* film of trigonal SrZn2P2(0001) on monoclinic As2Se3(010): ML-r²SCAN+rVV10 (remark: this method failed a lab check) interfacial work of separation 0.4 J m-2
* film of cubic ScAs(100) on tetragonal NbP(001), fit 3: ML-r²SCAN+rVV10 (remark: this method failed a lab check) interfacial work of separation 2.7 J m-2